Estimated by a model fitted to DFT

[surrogate r2SCAN+rVV10] NbAu2(10-10)/cesium dichloroiodide (10-11) stack (remark: this method failed a lab check: work of separation): work of separation = 2.63 J/m²
[surrogate r2SCAN+rVV10] AgMg(110) on Ru-ended RuSi(111) (caesium chloride structure) (remark: this method has passed no lab check, and failed one on pairs that react): work of separation = 2.66 J/m²